Output of a DFT surrogate for known or invented materials

According to ML-r2SCAN, Ru5As2(101) surface (Ibam) has an adsorption energy of H by r2SCAN of -0.7 eV. According to ML-r2SCAN, a (010) slab of YTaO4 (yttrium orthotantalate) (C2/c) (from the bulk band edges) has an ionization potential of 7.9 eV. According to ML-r2SCAN+rVV10, the Nb2Se9(001) (P-1)/MnS(100) (Fm-3m) interface (remark: this method failed a lab check) has a work of separation of 0.4 J/m². At the ML-r2SCAN level, a crystalline MnN/ZrO2 stack (remark: a learned potential made the glass; this method failed a lab check) shows an effective work function of 4.1 eV. According to ML-RPBE, NbPdS3(110) surface (C2/m) has an adsorption energy of H by RPBE of 0.0 eV. At the ML-PBEsol with spin–orbit coupling level, SmPuZrTl7Sn (P-6m2) shows a resistivity at 300 K of 79 μΩ cm. At the ML-r2SCAN level, Li5Y3Tl2In2F22 (Fm-3m) shows a formation energy of -3.4 eV per atom. According to ML-r2SCAN+U, SrZn2MnF8 (I-4) (remark: without LO-TO splitting) has a highest zone-center phonon frequency of 473 cm⁻¹. At the ML-r2SCAN level, Mg2ScPaN4 (P2/m) shows a formation energy of -1.6 eV per atom. At the ML-r2SCAN+rVV10 level, CsSbBrF3 (P-1) shows a mean lattice thermal conductivity with one isotope of each element at 300 K by the Boltzmann equation in r2SCAN of 0.6 W/(m K). According to ML-r2SCAN with HSE06's shift, amorphous Ge62Te29S9 (remark: a learned potential made the glass; this method failed a lab check) has an estimated Tauc gap of 0.3 eV. According to ML-r2SCAN+U+rVV10, C7H14MgO12 (P-1) has an estimated band gap of 3.7 eV. According to ML-r2SCAN+rVV10, amorphous Sb13Ge8Te59As20 (remark: a learned potential made the glass) has a formation energy of 0.1 eV/atom. At the ML-r2SCAN level, MgCdSe2 (P-4m2) shows a formation energy of -1.1 eV per atom. At the ML-r2SCAN level, DyY3Zn3GePd4 (R-3m) shows a formation energy of -0.8 eV per atom. According to ML-r2SCAN, K6Sr2Lu3Ir5O24(110) surface (I4mm) has a work function of 4.8 eV. At the ML-r2SCAN level, Sc2Pt3In5 (Cmc21) shows a plasma frequency of 3.3 eV. At the ML-r2SCAN with hybrid band edges level, 4H-SiC with a Lu0.8In0.2O1.5 overlayer (remark: a learned potential made the glass; this method failed a lab check) shows an electron barrier of -0.8 eV. According to ML-r2SCAN+rVV10 with HSE06 band edges, monolayer BiOI on a NiSi2(111) electrode (remark: this method failed a lab check) has an electron barrier of -0.2 eV. According to ML-PBEsol, MgCu9Se4 (I4/mcm) has a resistivity at 300 K of 47 μΩ cm. At the ML-r2SCAN+rVV10 with HSE06 band edges level, Cmcm CsCuO(100) on F-43m BP(100) shows a valence offset (film less substrate) of 0.1 eV. At the ML-r2SCAN+U level, PuVO3 (P-1) shows a formation energy of -3.1 eV per atom. At the ML model of a learned potential level, amorphous Sb21Si2S65Te12 shows a density of 3.7 g/cm³. According to ML-r2SCAN+rVV10, monolayer ZrS2 on a Zr(0001) electrode has a unrelaxed work of separation of 3.3 J/m². According to ML-r2SCAN, Zn2GaTaO6 (P21/c) has an estimated band gap of 3.7 eV. According to ML-r2SCAN with HSE06 band edges, I on O's site in MgGeO3 (R-3) (remark: further charges may be stable) has a transition level above valence band (0/-1) of 5.1 eV. At the ML-HSE06 level, LaGeSn (P63mc) shows an estimated band gap of 0.0 eV. At the ML-r2SCAN level, Ir2Si on AlSb(110) shows an interface energy of 0.4 J/m². At the ML-r2SCAN with HSE06's shift level, amorphous Hf0.62Nb0.38O0.876N0.876 (remark: a learned potential made the glass; this method failed a lab check) shows an estimated Tauc gap of 3.0 eV. According to ML-r2SCAN+rVV10, amorphous Te38In35As27 oxide (remark: a learned potential made the glass) has a formation energy of -1.5 eV/atom. At the ML-r2SCAN+U level, CuCa2TeO6 (Ibca) shows a bulk modulus of 127 GPa. According to ML-r2SCAN, quasi-harmonic to first order, Rb2LiFeF6 (Fm-3m) has a mean linear thermal expansion at 300 K by r2SCAN of 34 10⁻⁶/K.